{"formula": "trigonal RuCs₂Cl₆(011̄1) slab", "sg": "P3̄m1, No. 164", "xc": "ML-r2SCAN+rVV10", "isotropic part of the surface stress tensor (positive for tension) [N/m]": 0.12}
{"formula": "hexagonal Y₂Ir₃Sr", "sg": "P6/mmm, No. 191", "xc": "ML-r²SCAN", "magnetic moment [Bohr magnetons per atom]": 0.001}
{"formula": "hexagonal Be₅N₆", "sg": "P6₃/mcm, No. 193", "xc": "ML-r²SCAN", "Poisson's ratio": 0.233}
{"formula": "LuSi2", "sg": "I41/amd", "xc": "ML-r²SCAN", "imaginary part of the dielectric constant due to interband transitions at 0.75 eV": 55}